Task: estimate the ML-r2SCAN with HSE06 band edges result for Ti incorporated on the Nd sublattice in NdMoO4Br (P-1, No. 2) (remark: further charges may be stable; 4f levels left out).
Answer: (+1/0) level relative to the valence band maximum 1.7 eV

Q: What does ML-DD-RSH-CAM give for a H interstitial in Ba4Ta6O19 (I23, No. 197) (remark: further charges may be stable)?
A: The (+1/0) level relative to the valence band maximum is 4.6 eV.

Q: What does ML-HSE06 give for Zr incorporated on the Ga sublattice in Ba2Ga2O5 (Pbca, No. 61) (remark: further charges may be stable)?
A: The (+1/0) level relative to the valence band maximum is 4.6 eV.

Task: estimate the ML-DD-RSH-CAM result for F incorporated on the Te sublattice in Cu3TaTe3S (R3m, No. 160) (remark: further charges may be stable).
Answer: (+1/0) level relative to the valence band maximum 1.4 eV

Q: What does ML-HSE06 give for the O self-interstitial in RuSb3O7 (C2, No. 5) (remark: further charges may be stable)?
A: The (+1/0) level relative to the valence band maximum is 0.5 eV.

Task: estimate the ML-r2SCAN with HSE06 band edges result for a Cu interstitial in cubic diamond (C) (remark: further charges may be stable).
Answer: (+1/0) level relative to the valence band maximum 3.4 eV

Q: What does ML-r2SCAN with HSE06 band edges give for the N self-interstitial in Ti9B23C9N23 (C2/m, No. 12) (remark: further charges may be stable)?
A: The (+1/0) level relative to the valence band maximum is 0.2 eV.

Task: estimate the ML-HSE06 result for La on Ca's site in CaSnN2 (Pna21) (remark: further charges may be stable).
Answer: (+1/0) level relative to the valence band maximum 2.4 eV

Task: estimate the ML-HSE06 result for N incorporated on the Sn sublattice in HfSnO3 (Pnma, No. 62) (remark: further charges may be stable).
Answer: (+1/0) level relative to the valence band maximum 0.7 eV

Task: estimate the ML-HSE06 result for S on Cd's site in HgCdS2 (P-4m2) (remark: further charges may be stable).
Answer: (+1/0) level relative to the valence band maximum 0.7 eV

Task: estimate the ML-HSE06 result for Si incorporated on the Al sublattice in Cu2GaAlO4 (P-3m1, No. 164) (remark: further charges may be stable).
Answer: (+1/0) level relative to the valence band maximum 2.8 eV

Task: estimate the ML-HSE06 result for a Te-on-Sb antisite in SrYSbTe (R3m, No. 160) (remark: further charges may be stable).
Answer: (+1/0) level relative to the valence band maximum 0.7 eV

Task: estimate the ML-PBE0 result for a S vacancy in SnS2 (P42/mnm, No. 136) (remark: further charges may be stable).
Answer: (+1/0) level relative to the valence band maximum 1.3 eV

Q: What does ML-r2SCAN with HSE06 band edges give for Sr incorporated on the Ag sublattice in Ag3AuS2 (I4132, No. 214) (remark: further charges may be stable)?
A: The (+1/0) level relative to the valence band maximum is 1.2 eV.

Task: estimate the ML-DD-RSH-CAM result for Mo incorporated on the As sublattice in CaAs2O6 (C2/m, No. 12) (remark: further charges may be stable).
Answer: (+1/0) level relative to the valence band maximum 3.7 eV

Task: estimate the ML-HSE06 result for Al incorporated on the Sn sublattice in SnSiS3 (P21/c, No. 14) (remark: further charges may be stable).
Answer: (+1/0) level relative to the valence band maximum 1.5 eV